# Predictions of a model fitted to DFT for materials that may not exist

| Formula | Space group | Method | Predicted absorption onset energy minus bandgap [eV] |
|---|---|---|---|
| tetragonal V2GdYO8 | I-4m2 | ML-r²SCAN shifted to the HSE06 gap | 0.379 |
| monoclinic C14H18Cl4O4 | P2_1/c | ML-r²SCAN+rVV10 shifted to the HSE06 gap | 0.063 |
| monoclinic U2BiGa3O9 | Cm | ML-r²SCAN+U shifted to the HSE06 gap | 0.106 |
| MgZn3(P2O7)2 | P21/c | ML-r²SCAN+U shifted to the HSE06 gap | 0.893 |
| Ba2Bi2S5 | P21/c | ML-r²SCAN shifted to the HSE06 gap | 0.165 |
| orthorhombic PbZn2Cs4Ge | Amm2 | ML-r²SCAN shifted to the HSE06 gap | 0.302 |
| orthorhombic Mo5Sn4S17 | Immm | ML-r²SCAN shifted to the HSE06 gap | 0.348 |
| cubic LiRb2AsI6 | Fm-3m | ML-r²SCAN shifted to the HSE06 gap + SOC | 0.328 |
| triclinic Ti6CBr12 | P1 | ML-r²SCAN+U shifted to the HSE06 gap | 0.038 |
| CaUO4 | C2/m | ML-r²SCAN shifted to the HSE06 gap | 0.268 |
| monoclinic GeSe12O6 | P2_1 | ML-r²SCAN+rVV10 shifted to the HSE06 gap | 0.090 |
| triclinic C8H9GeO6 | P-1 | ML-r²SCAN+rVV10 shifted to the HSE06 gap | 0.069 |
| rhombohedral In4HgP4Se | R3m | ML-r²SCAN+rVV10 shifted to the HSE06 gap | 0.076 |
| monoclinic UK2RbCl6 | C2/m | ML-r²SCAN+U shifted to the HSE06 gap | 0.110 |
| tetragonal Sb16O25 | I-42m | ML-r²SCAN shifted to the HSE06 gap | 0.110 |
| triclinic Zr3SnSr4O12 | P-1 | ML-r²SCAN shifted to the HSE06 gap | 0.256 |
| monoclinic Zn8Y2Ba2O13 | Cm | ML-r²SCAN shifted to the HSE06 gap | 0.090 |
| monoclinic Ba3As2S7 | C2/c | ML-r²SCAN+rVV10 shifted to the HSE06 gap | 0.142 |
| GeNb2O7 | Cm | ML-r²SCAN shifted to the HSE06 gap | 0.527 |
| rhombohedral PbFe3PO14SeH6 | R3m | ML-r²SCAN+U shifted to the HSE06 gap | 0.138 |
| BeUO4 | R-3m | ML-r²SCAN shifted to the HSE06 gap | 0.205 |
| hexagonal Ag5Sb5Mo3W2S5 | P6_3mc | ML-r²SCAN+rVV10 shifted to the HSE06 gap | 0.364 |
| tetragonal Zn3TeI4 | I-4m2 | ML-r²SCAN+rVV10 shifted to the HSE06 gap | 0.089 |
| monoclinic Rh2CsF7 | C2/c | ML-r²SCAN shifted to the HSE06 gap | 0.098 |